Machine-learning estimates, not calculations

| Compound | Functional | Work of separation [J/m²] |
|---|---|---|
| Sr3SiO(001) grown on cubic CdS(110) | ML-predicted r²SCAN+rVV10 | 1.56 |